A fitted model's guesses

[ML-r2SCAN] TiSi15C16 [P3m1, No. 156]: estimated band gap = 1.90 eV
[ML-r2SCAN] Ag3VS4 [P-421c, No. 114]: estimated band gap = 0.84 eV
[ML-r2SCAN, quasi-harmonic to first order] AlPo [Cm, No. 8]: mean linear thermal expansion at 300 K by r2SCAN = 10.5 10⁻⁶/K
[ML-r2SCAN+rVV10] gallium [R-3m, No. 166], isolated Mg impurity: heat of solution from its element = 0.18 eV
[ML-r2SCAN with HSE06's shift] a-Hf–Ti–Si–O (16.3 at.% Hf, 10.3 at.% Ti, 6.7 at.% Si and 66.7 at.% O) (remark: a learned potential made the glass; this method failed a lab check): estimated Tauc gap = 4.35 eV
[ML-r2SCAN+rVV10 with HSE06 band edges] orthorhombic Te2SO7 (110) with a cubic GaP (110) overlayer, lattice match 3: valence offset (film less substrate) = 2.20 eV
[ML-r2SCAN] K2Al2O(OH)6 [Aea2]: estimated band gap = 5.25 eV
[ML-r2SCAN+rVV10] Y2InAs (110) [Cmcm, No. 63]: work function = 3.45 eV
[ML-r2SCAN+rVV10 with HSE06 band edges] cubic Rb2S (111) with an orthorhombic perovskite BaTiO3 (010) overlayer: valence offset (film less substrate) = -2.29 eV
[ML-r2SCAN+rVV10] MoSi2O6 (010) [C2/c, No. 15]: surface energy = 1.15 J/m2
[ML-r2SCAN with HSE06 band edges] GeSi7 [P-43m, No. 215], Ga at the Ge position, defect formation energy minimized over growth conditions (remark: further charges may be stable): formation energy with Fermi level in mid gap = 0.51 eV
[ML-r2SCAN+U and HSE06] NiIn2GeO6 [Pc, No. 7]: electronic permittivity = 4.22